BaMn3(P2O7)2 [P2_1/c, monoclinic] / ML-r2SCAN+U / distance to the next valence band of its spin 0.003 eV
KMnCl4 [C2/c] / ML-r2SCAN+U+rVV10 / distance to the next valence band of its spin 0.005 eV
BaCrO3 [C2/c, monoclinic] / ML-r2SCAN+U / distance to the next valence band of its spin 0.005 eV
Cs3MgMn2F9 [R3m, rhombohedral] / ML-r2SCAN+U+rVV10 / distance to the next valence band of its spin 0.001 eV
K3BaEu2PSb2 [Amm2, orthorhombic] / ML-r2SCAN+rVV10 / distance to the next valence band of its spin 0.001 eV
CoSnO3 [R3c, rhombohedral] / ML-r2SCAN+U / distance to the next valence band of its spin 0.011 eV
Mn4ZnCd2NiO8 [P4/nmm] / ML-r2SCAN+U / distance to the next valence band of its spin 0.007 eV
CaV(NbO4)2 [C2/m, monoclinic] / ML-r2SCAN+U / distance to the next valence band of its spin 0.992 eV
Y2VRhO6 [P2_1/c, monoclinic] / ML-r²SCAN / distance to the next valence band of its spin 0.001 eV
C14H6AgCuN2O8 [P2_1/c, monoclinic] / ML-r2SCAN+rVV10 / distance to the next valence band of its spin 0.003 eV
Fe3(TaO4)2(O2)4 [P1, triclinic] / ML-r2SCAN+U / distance to the next valence band of its spin 0.038 eV
CrP4O12 [P2_1, monoclinic] / ML-r2SCAN+U / distance to the next valence band of its spin 0.001 eV
K3Sc2PuSe6 [I4/mmm] / ML-r2SCAN+rVV10 / distance to the next valence band of its spin 0.038 eV
CrFeMo3P3O18 [Cc, monoclinic] / ML-r2SCAN+U / distance to the next valence band of its spin 0.021 eV
Rb3LiIrO4 [C2/c, monoclinic] / ML-r²SCAN / distance to the next valence band of its spin 0.003 eV
SrVSeO6 [P-31c, trigonal] / ML-r²SCAN / distance to the next valence band of its spin 0.005 eV
CeZrCu2O6 [R3, rhombohedral] / ML-r2SCAN+U / distance to the next valence band of its spin 0.025 eV
Mg3Cr8Sn3Bi4O24 [P-1, triclinic] / ML-r2SCAN+U / distance to the next valence band of its spin 0.053 eV
Rb6VFe2F18 [P32] / ML-r2SCAN+U / distance to the next valence band of its spin 0.012 eV
Sr4Mn7FeSn4O24 [Cc, monoclinic] / ML-r2SCAN+U / distance to the next valence band of its spin 0.065 eV
KCoZrF7 [Cmcm, orthorhombic] / ML-r2SCAN+U / distance to the next valence band of its spin 0.003 eV
Li2NiBr4 [Cmmm, orthorhombic] / ML-r2SCAN+U+rVV10 / distance to the next valence band of its spin 0.033 eV
Mn2Ti3Se8 [C2/m, monoclinic] / ML-r²SCAN / distance to the next valence band of its spin 0.058 eV
Ba3MgLa2Cu6O13 [Cm, monoclinic] / ML-r²SCAN / distance to the next valence band of its spin 0.031 eV